Surrogate-model predictions

| Crystal | Space group | System | Method | Result |
|---|---|---|---|---|
| 3C-SiC | - | single As atom replacing Si adjacent to Mg occupying one Si site | ML-estimated HSE06 | energy lowering upon pairing, As_Si(+1) + Mg_Si(0) → As_Si–Mg_Si(+1) 0.16 eV |
| HfO2 | Pca21 | complex of a cobalt atom at an interstitial site and a Fe_i interstitial | ML-HSE06 | complex binding energy, Co_i(+1) + Fe_i(0) → Co_i–Fe_i(+1) 0.37 eV |